ML-DFT-r2SCAN gives ScHf₅Al₆ (space group No. 71) a R at λ = 450 nm of 48.9 %.
ML-DFT-r2SCAN gives Sc4RuCu2Ga (space group R-3m) a R at λ = 450 nm of 43.1 %.
ML-DFT-r2SCAN gives Zr₂Sc₆Ga₃Ag₈Ge (space group No. 12) a R at λ = 450 nm of 47.3 %.
ML-DFT-r2SCAN gives Zr₂AuAl₂ (space group No. 26) a R at λ = 450 nm of 47.1 %.
ML-DFT-r2SCAN gives C₆Al₇ (space group No. 166) a R at λ = 450 nm of 19.0 %.
ML-r2SCAN+rVV10 predicts that Ba₃PtAs₄ (space group No. 71) has a R at λ = 450 nm of 35.1 %.
ML-DFT-r2SCAN gives Hf₂GeN (space group No. 63) a R at λ = 450 nm of 49.4 %.
ML-DFT-r2SCAN predicts that Y2Hf2AlMo4N9 (space group Amm2) has a R at λ = 450 nm of 41.2 %.
ML-DFT-r2SCAN predicts that ReZrSi₂ (space group No. 63) has a R at λ = 450 nm of 46.5 %.
ML-DFT-r2SCAN gives CaLaNd2In4 (space group R-3m) a R at λ = 450 nm of 62.1 %.
ML-r2SCAN+rVV10 gives NiCoSe4 (space group P2/m) a R at λ = 450 nm of 53.2 %.
ML-DFT-r2SCAN gives ScRuRhSb₂ (space group No. 119) a R at λ = 450 nm of 46.2 %.
ML-DFT-r2SCAN gives ZnAg₃Rh₂ (space group No. 194) a R at λ = 450 nm of 57.4 %.
ML-DFT-r2SCAN gives Mg₂Ga₂Al₃ (space group No. 65) a R at λ = 450 nm of 85.9 %.
ML-DFT-r2SCAN gives La₁₅Bi₂PtS₂₂ (space group No. 12) a R at λ = 450 nm of 26.5 %.
ML-DFT-r2SCAN gives LaScPt₂Zn₂ (space group No. 164) a R at λ = 450 nm of 45.0 %.
ML-DFT-r2SCAN gives SrPd5Sn3 (space group Cmcm) a R at λ = 450 nm of 49.8 %.
ML-DFT-r2SCAN gives Ca₃IrGa₃ (space group No. 12) a R at λ = 450 nm of 49.1 %.
ML-DFT-r2SCAN predicts that HoRuB₄ (space group No. 55) has a R at λ = 450 nm of 43.2 %.
ML-DFT-r2SCAN gives Yb₂CuSi₃ (space group No. 69) a R at λ = 450 nm of 44.3 %.
ML-DFT-r2SCAN predicts that CaPdCuPtAs (space group No. 129) has a R at λ = 450 nm of 46.6 %.
ML-DFT-r2SCAN gives LiRu₃ (space group No. 164) a R at λ = 450 nm of 67.1 %.
ML-DFT-r2SCAN gives Ca₂CuGa₇ (space group No. 115) a R at λ = 450 nm of 60.8 %.
ML-DFT-r2SCAN gives LaNiCu₄ (space group No. 187) a R at λ = 450 nm of 53.6 %.
ML-DFT-r2SCAN gives KAl₄₉Cd₃Ga₁₄Au₉ (space group No. 166) a R at λ = 450 nm of 72.2 %.
ML-DFT-r2SCAN predicts that La₃Sc₃Ta₄Sb₂C₄ (space group No. 164) has a R at λ = 450 nm of 40.7 %.
ML-DFT-r2SCAN predicts that Ba3MnSn6P2Rh3 (space group R3m) has a R at λ = 450 nm of 44.5 %.
ML-r2SCAN+rVV10 gives Sc4MoSb5 (space group Immm) a R at λ = 450 nm of 45.0 %.
ML-DFT-r2SCAN predicts that Tb2Ni3Si5 (space group Ibam) has a R at λ = 450 nm of 47.3 %.
ML-DFT-r2SCAN predicts that LaMg₂GeAs (space group No. 223) has a R at λ = 450 nm of 44.6 %.
ML-DFT-r2SCAN gives ScAgSn (space group No. 123) a R at λ = 450 nm of 48.9 %.
ML-DFT-r2SCAN gives TiBe₃Fe₄Cu₁₂Ru₃Rh₉ (space group No. 6) a R at λ = 450 nm of 61.1 %.